Surrogate-model predictions

monoclinic ZrO2 (P21/c), C interstitial in the first coordination shell of Cl at a site normally held by O by surrogate HSE06 (remark: shallow levels aren't counted) -> thermodynamic +2/+1 level above the valence band 2.78 eV
α-quartz SiO2, Al on Si's site next to Re on Si's site by estimated HSE06 (remark: shallow levels aren't counted) -> +1/0 charge-state transition energy above the VBM 2.62 eV